Neural-network predictions (not calculations).

Formula, Symmetry, Functional, Hole mass [m_e]
Sr3SnS4, P4/mmm, ML-r2SCAN+rVV10, 0.146
CaSc2S4, #63, ML-r2SCAN+rVV10, 0.84